Estimates for ideal, clean interfaces

With ML-r2SCAN+rVV10, we obtain for Al4CO4(010)/Zn2SnO4(010) [spinel (110)] a work per unit area to separate the interface into two free surfaces of 2.02 J m-2.
With ML-r2SCAN+rVV10, we obtain for BaPdS2(110)/MoO3(100) a work per unit area to separate the interface into two free surfaces of 0.58 J m-2.
With ML-r2SCAN+rVV10, we obtain for ZrGe2(001)/Ti2N(110) a work per unit area to separate the interface into two free surfaces of 3.68 J m-2.
Calculations on Zn(0001) deposited on MoB2(01−12) (rhombohedral MoB2 type) with ML-r2SCAN+rVV10 (remark: this method has passed no lab check, and failed one on pairs that react) yield a reversible work per unit area to separate the interface into two free surfaces of 2.53 J m-2.
With ML-r2SCAN+rVV10, we obtain for hexagonal Si3N4(0001)/Sm2O2S(0001) a work per unit area to separate the interface into two free surfaces of 3.2 J m-2.
With ML-r2SCAN+rVV10, we obtain for Ni3B(010)/TaGe2(0001) a work per unit area to separate the interface into two free surfaces of 4.75 J m-2.
Calculations on Fm-3m VN(100) on Fm-3m TaN(100) with ML-r2SCAN+rVV10 yield a work per unit area to separate the interface into two free surfaces of 1.91 J m-2.
With ML-r2SCAN+rVV10, we obtain for Fm-3m Ni(110) on Fm-3m YH2(110) a work per unit area to separate the interface into two free surfaces of 2.68 J m-2.
With ML-r2SCAN+rVV10, we obtain for IrO2(101)/fcc Co(110) a work per unit area to separate the interface into two free surfaces of 3.2 J m-2.
With ML-r2SCAN+rVV10, we obtain for Pt3Si(110)/NaCl(100) (remark: this method failed a lab check: work of separation) a work per unit area to separate the interface into two free surfaces of 0.48 J m-2.
With ML-r2SCAN+rVV10, we obtain for Zr5Te4(100)/SrN2O6(110) (remark: this method failed a lab check: work of separation) a work per unit area to separate the interface into two free surfaces of 0.7 J m-2.
Calculations on NiSi2(111)/RbCl(100) with ML-r2SCAN+rVV10 (remark: this method failed a lab check: work of separation) yield a work per unit area to separate the interface into two free surfaces of 0.31 J m-2.
Calculations on PdCoO2(01-12)/HoTl(110) with ML-r2SCAN+rVV10 yield a work per unit area to separate the interface into two free surfaces of 3.02 J m-2.
Calculations on Fm-3m ThN(100) on Fm-3m Ir(100) with ML-r2SCAN+rVV10 yield a work per unit area to separate the interface into two free surfaces of 3.95 J m-2.
Calculations on Pt(001) deposited on SiO2(100) (rutile structure) with ML-r2SCAN+rVV10 (remark: this method failed a lab check: a work of adhesion's change between two substrates) yield a reversible work per unit area to separate the interface into two free surfaces of 0.37 J m-2.
Calculations on Ag(111)/ScTaO4(010) with ML-r2SCAN+rVV10 (remark: this method failed a lab check: work of separation) yield a work per unit area to separate the interface into two free surfaces of 0.68 J m-2.
Calculations on V2GaC(0001)/Ga4GeO8(20-1) with ML-r2SCAN+rVV10 (remark: this method failed a lab check: work of separation) yield a work per unit area to separate the interface into two free surfaces of 1.8 J m-2.
Calculations on Cmcm HfSi2(001) on Pnma PtSi(011) with ML-r2SCAN+rVV10 yield a work per unit area to separate the interface into two free surfaces of 2.22 J m-2.
With ML-r2SCAN+rVV10, we obtain for LaSe(100)/Ir(111) a work per unit area to separate the interface into two free surfaces of 2.81 J m-2.
Calculations on HfH2(101)/MoN(11-20) with ML-r2SCAN+rVV10 yield a work per unit area to separate the interface into two free surfaces of 3.54 J m-2.
With ML-r2SCAN+rVV10, we obtain for Th(100)/AuSn(10-10) a work per unit area to separate the interface into two free surfaces of 2.75 J m-2.
With ML-r2SCAN+rVV10, we obtain for As(0001)/LiF(100) (remark: this method failed a lab check: work of separation) a work per unit area to separate the interface into two free surfaces of 0.2 J m-2.
Calculations on V3B4(001)/NbAs(101) with ML-r2SCAN+rVV10 yield a work per unit area to separate the interface into two free surfaces of 3.79 J m-2.
Calculations on Fm-3m Ag(110) on F-43m TiNiSn(110) with ML-r2SCAN+rVV10 (remark: this method failed a lab check: work of separation) yield a work per unit area to separate the interface into two free surfaces of 2.56 J m-2.
Calculations on IrO2(101)/ZrSiS(001) with ML-r2SCAN+rVV10 yield a work per unit area to separate the interface into two free surfaces of 1.18 J m-2.
With ML-r2SCAN+rVV10, we obtain for Fm-3m PtSn2(111) on P41212 TeO2(100) (remark: this method failed a lab check: work of separation) a work per unit area to separate the interface into two free surfaces of 0.7 J m-2.
Calculations on Hf3Ge2(100)/Rh2P(110) with ML-r2SCAN+rVV10 yield a work per unit area to separate the interface into two free surfaces of 3.64 J m-2.
With ML-r2SCAN+rVV10, we obtain for PaAs(100)/Ti3Al(0001) a work per unit area to separate the interface into two free surfaces of 2.9 J m-2.
With ML-r2SCAN+rVV10, we obtain for Fm-3m Pt(100) on I4/mmm Bi2O2Te(112) (remark: this method failed a lab check: work of separation) a work per unit area to separate the interface into two free surfaces of 2.24 J m-2.
Calculations on Ag(100)/BaTe2(100) with ML-r2SCAN+rVV10 (remark: this method failed a lab check: work of separation) yield a work per unit area to separate the interface into two free surfaces of 0.98 J m-2.
With ML-r2SCAN+rVV10, we obtain for TaSi2(10-11)/PbBr2(001) (remark: this method failed a lab check: work of separation) a work per unit area to separate the interface into two free surfaces of 0.76 J m-2.
With ML-r2SCAN+rVV10, we obtain for I4/mmm In(101) on P63/mmc Ta4AlC3(0001) a work per unit area to separate the interface into two free surfaces of 3.02 J m-2.